Estimates for ideal, clean interfaces

Pm-3m Ni3Si(100) on P41212 SiO2(100) by ML-estimated r2SCAN+rVV10 (remark: this method failed a lab check: work of separation) → work of separation 2.4 J/m²
I-42d copper indium diselenide (110) covered by F-43m gallium arsenide (110) by ML-estimated r2SCAN+rVV10 → work of separation 1.3 J/m²
Pm-3m NdHg(111) covered by Fm-3m vanadium nitride (100) by ML-estimated r2SCAN+rVV10 → work of separation 1.8 J/m²
Pmc21 AlGaN2(010) [wurtzite (10-10)] covered by P212121 ZnO2H2(001) by ML-estimated r2SCAN+rVV10 → work of separation 1.9 J/m²
C2/m tantalum diarsenide (20-1) covered by Cmcm LaRh(010) by ML-estimated r2SCAN+rVV10 → work of separation 2 J/m²
P63/mmc potassium arsenide (0001) covered by P63/mmc vanadium aluminum carbide (0001) by ML-estimated r2SCAN+rVV10 (remark: this method failed a lab check: work of separation) → work of separation 0.9 J/m²
Pm-3m TmTl(111) covered by Fd-3m ZrW2(111) by ML-estimated r2SCAN+rVV10 → work of separation 3.8 J/m²
Pm-3m HfIr3(111) covered by Cmcm chromium monoboride (021) by ML-estimated r2SCAN+rVV10 → work of separation 6.2 J/m²
F-43m boron nitride (110) covered by Fm-3m germanium telluride (110) by ML-estimated r2SCAN+rVV10 → work of separation 0.3 J/m²
P4/nmm neodymium oxybromide (001) covered by Pnma Ir2Si(001) by ML-estimated r2SCAN+rVV10 (remark: this method failed a lab check: work of separation) → work of separation 0.4 J/m²
Pnma TiSi(001) on P63/mmc La(0001) by ML-estimated r2SCAN+rVV10 → work of separation 2.7 J/m²
F-43m cadmium selenide (110) covered by Fm-3m strontium sulfide (100) by ML-estimated r2SCAN+rVV10 → work of separation 0.6 J/m²
P63/mmc Cr2AlC(0001) on Fm-3m Th(100) by ML-estimated r2SCAN+rVV10 → work of separation 3.4 J/m²
Fm-3m silver(111) covered by Pnma IrGe(001) by ML-estimated r2SCAN+rVV10 → work of separation 2.1 J/m²
P63/mmc cobalt(0001) covered by P4/mmm Ba2Nb5O9(001) by ML-estimated r2SCAN+rVV10 → work of separation 1.8 J/m²
P63/mmc samarium(0001) covered by F-43m NiMnSb(111) by ML-estimated r2SCAN+rVV10 → work of separation 2.4 J/m²